formula & symmetry & theory & bulk modulus K [GPa] \\
\hline
Ag2AsS2 & C2/m & ML-r²SCAN & 45.4 \\
MgZn₅Hg₂Se₃S₅ & Imm2 & ML-r²SCAN & 65 \\
Li₈Mg₃Zn₃S₁₀ & Pmm2 & ML-r²SCAN & 54 \\
LaPuZn₂As₂O₂ & P4mm & ML-r²SCAN & 79 \\